| compound | symmetry | case | functional | result |
|---|---|---|---|---|
| Sc2Ru3Si5 | Ibam | (001) surface | ML-DFT-r2SCAN | r²SCAN adsorption energy of O -1.32 eV |
| FeTa2S6 | P-1 | (10-2) surface | an ML model of the study of adsorption in HSE06+D4 (starting from r2SCAN's structures) | ΔE_ads(OH) at the HSE06-D4 level 0.93 eV |
| Ca₂Hf₂Ni₂SeU | P3m1 | (0001) surface | ML-RPBE | RPBE adsorption energy of C 2.47 eV |
| Y3SbSe2 | Immm | (010) surface | an ML model of the study of adsorption in HSE06 (starting from r2SCAN's structures) | ΔE_H* (HSE06) 0.21 eV |
| TaNi3Se4 | P-43m | (210) surface | ML-RPBE | RPBE adsorption energy of C 3.42 eV |
| Cu₂SiY | P6₃/mmc | (101̄4) surface | ML-RPBE | RPBE adsorption energy of N -0.95 eV |
| Al₇O₈ | P3̄m1 | (112̄0) surface | ML-RPBE | RPBE adsorption energy of H -0.62 eV |
| Sr (strontium) | P6₃/mmc | (0001) surface | ML-DFT-r2SCAN | r²SCAN adsorption energy of C 3.05 eV |
| Co₂W | Immm | (010) surface | an ML model of the study of adsorption in HSE06 (starting from r2SCAN's structures) | ΔE_O* (HSE06) -1.21 eV |
| CdNb₂Ti₃ | P4/mmm | (001) surface | ML-RPBE | RPBE adsorption energy of N -3.13 eV |
| GaIrLa₂ | P2₁/m | (120) surface | an ML model of the study of adsorption in HSE06+D4 (starting from r2SCAN's structures) | adsorption energy of hydrogen from HSE06 with the D4 dispersion correction -0.99 eV |
| As₄Ge₃ | P4̄3m | (111) surface | an ML model of the study of adsorption in HSE06+D4 (starting from r2SCAN's structures) | adsorption energy of hydrogen from HSE06 with the D4 dispersion correction -0.36 eV |
| Al₅Co₄Ir | P4/mmm | (113) surface | an ML model of the study of adsorption in HSE06+D4 (starting from r2SCAN's structures) | adsorption energy of hydrogen from HSE06 with the D4 dispersion correction -1.04 eV |
| InYZn₂ | Fm3̄m | (331) surface | ML-BEEF-vdW, on RPBE's structures | S adsorption energy (BEEF-vdW) -2.30 eV |
| NTi₄ | Cmce | (010) surface | ML-RPBE | RPBE adsorption energy of H -1.02 eV |
| AsCoSn | P2₁/c | (011) surface | ML-RPBE | adsorption energy of CO calculated with the RPBE functional -1.34 eV |
| CCo₂SiY | Cmcm | (112) surface | an ML model of the study of adsorption in HSE06+D4 (starting from r2SCAN+rVV10's structures) | ΔE_ads(CO) at the HSE06-D4 level -2.61 eV |
| PtW₇ | Im3̄m | (100) surface | ML-RPBE | RPBE adsorption energy of N -1.82 eV |
| Ga₈Ge₃Te₆ | P2₁ | (100) surface | an ML model of the study of adsorption in HSE06+D4 (starting from r2SCAN+rVV10's structures) | adsorption energy of oxygen from HSE06 with the D4 dispersion correction 0.50 eV |
| PdPt₃Ru₂ | P4/mmm | (001) surface | ML-RPBE | RPBE adsorption energy of H -0.26 eV |
| PtCrRhO6 | P-31c | (0001) surface | ML-RPBE | RPBE adsorption energy of C 3.22 eV |
| N₂₀Na₅Zr₁₂ | C2/m | (001) surface | an ML model of the study of adsorption in HSE06 (starting from r2SCAN's structures) | E_ads of OH (HSE06) 0.26 eV |
| Ta7Zr | Im-3m | (110) surface | an ML model of the study of adsorption in HSE06+D4 (starting from r2SCAN's structures) | ΔE_ads(CO) at the HSE06-D4 level -3.33 eV |
| BaGeMg | P6₃/mmc | (101̄0) surface | ML-RPBE | adsorption energy of CO calculated with the RPBE functional -0.68 eV |